The numbers that follow are not calculations or measurements: all are machine-learned estimates of what the specified method would give. Some random noise has been added.

The short answer is that the surrogate HSE06 pair dissociation energy (energy needed to split the neutral pair into isolated neutral defects) for Si3N4 with substitutional S on the N site sitting right next to the S_N substitutional defect is 0.8 eV.
Checked the surrogate HSE06 pair binding energy (energy of the isolated neutral defects minus that of the neutral pair) for an interstitial Na atom and the Fe_i defect side by side in ZrSiO4 (I41/amd) and got 0.6 eV.
In this work, the pair binding energy for a defect pair in zinc-blende GaP with Si substituting for Ga next to a single Ga vacancy (remark: all defects neutral) at the surrogate HSE06 level is 2.0 eV.
Question: For Zn(0001) on Ti-ended 211 MAX-type Ti2AlC(0001) with 8.9e14 atoms/cm² of Cr between them (remark: this method has passed no lab check, and failed one on pairs that react), what is the work of separation in surrogate r2SCAN+rVV10? Answer: 3.6 J/m2.
For reference, the surrogate r2SCAN+rVV10 interfacial work of separation (both surfaces relaxed, impurity retained by the one that binds it more strongly) for an overlayer of Os(0001) on δ-MoN-type MoN(10-10) with 7.0 O atoms per square nanometre at the buried interface (remark: this method has passed no lab check, and failed one on pairs that react) is 1.2 J/m2.
Q: What is the surrogate HSE06 neutral-interstitial binding energy for germanium containing a single Nb interstitial attached to a cluster of four Ga substituted next to a vacancy? A: about 2.5 eV.
Q: What is the surrogate r2SCAN+rVV10 relaxed work of separation (impurity left on the energetically preferred surface) for the Pd(001)/SnO2(101) (rutile structure) junction incorporating B impurities at 6.8e14 cm⁻² (remark: this method failed a lab check: a work of adhesion's change between two substrates)? A: about 2.1 J/m².
The defect-defect binding energy obtained with surrogate HSE06 for SiGe, ordered as zinc blende (the real alloy is random) with Co on the Si sublattice sitting right next to In at a site normally held by Ge (remark: all defects neutral) is 0.7 eV.
Checked the surrogate HSE06 pair dissociation energy (energy needed to split the neutral pair into isolated neutral defects) for the Cu_i defect as a nearest neighbour of Nb occupying one Si site in SiGe and got 2.4 eV.
[surrogate HSE06] The complex binding energy (sum of the two neutral formation energies minus that of the neutral pair) for a complex of an interstitial Ag atom and a single Na atom replacing Hf at nearest-neighbour separation in HfSiO4 is about 7.29 eV.
We report the surrogate HSE06 neutral-state binding energy for the Bi-on-Ge substitution directly beside a single B interstitial in Ge as 0.37 eV.
Applied to one Sc atom in place of a host Sr atom immediately neighbouring one Mo atom in an interstitial position in SrTiO3 (I4/mcm), surrogate HSE06 gives the binding energy (cost of moving the two defects far apart, all species neutral) as 2.6 eV.
Entry for the Cr(110)/MgO(110) (rock salt structure) stack with 6.7 atoms of H per square nanometre between the layers (remark: not checked against measurements): surrogate r2SCAN relaxed separation work = 1.67 J/m2.
Our surrogate HSE06 estimate of the binding energy (energy released when two neutral defects form a neutral pair) for Na at an interstitial site directly beside the Cl_i defect in zinc-blende InP is 1.1 eV.
The surrogate r2SCAN prediction for the relaxed work of adhesion of the Cu(111)-on-Nb2C(01-11) (anti-CdI2 structure) interface carrying C at 0.58 monolayer coverage (remark: not checked against measurements) is about 2.7 J/m2.
Note that the surrogate r2SCAN+rVV10 relaxed interfacial work of separation for Co2Si-type Ni2Si(100) covered first with an amount of Cl equivalent to 0.64 ML and then with Mo(110) (remark: this method has passed no lab check, and failed one on pairs that react) is 0.6 J/m².
In surrogate HSE06, the neutral complex binding energy associated with Ag occupying one Si site adjacent to a single Cr interstitial in Si (Fd-3m) is 2.0 eV.
